Estimates for ideal, clean interfaces

ML-estimated r²SCAN+rVV10 gives Cmc21 BaZnF4(010) on I4mm Pb2ZrTiO6(100) [perovskite (110)] a work of separation of 0.8 J/m².
ML-estimated r²SCAN+rVV10 gives Nb5Se4(100) deposited on Co2MnSi(111) a work of separation of 1.9 J/m².
ML-estimated r²SCAN+rVV10 gives NaYS2(0001) deposited on CrGeTe3(0001) a work of separation of 0.3 J/m².
ML-estimated r²SCAN+rVV10 predicts that LaNi2(110) deposited on Nb3Au(100) has a work of separation of 3.4 J/m².
ML-estimated r²SCAN+rVV10 predicts that Cu2CdGeSe4(001) deposited on InGaO3(11-20) has a work of separation of 0.8 J/m².
ML-estimated r²SCAN+rVV10 predicts that TaRuSb(110) deposited on BaZrO3(100) has a work of separation of 1.7 J/m².
ML-estimated r²SCAN+rVV10 gives Pnma BaH2(001) on Pm-3m KMgF3(100) a work of separation of 0.8 J/m².
ML-estimated r²SCAN+rVV10 gives Cd(0001) deposited on Cu6Sn5(001) a work of separation of 1.4 J/m².
ML-estimated r²SCAN+rVV10 predicts that TiRe(100) deposited on Ti6O(0001) has a work of separation of 5.9 J/m².
ML-estimated r²SCAN+rVV10 gives NiS(11-20) deposited on YIr2(100) a work of separation of 3.3 J/m².
ML-estimated r²SCAN+rVV10 predicts that IrGe(001) deposited on ScSe(100) has a work of separation of 1.9 J/m².
ML-estimated r²SCAN+rVV10 gives Pd(111) on top of LaGaO3(120) (remark: this method failed a lab check: a work of adhesion's change between two substrates) a work of separation of 1.5 J/m².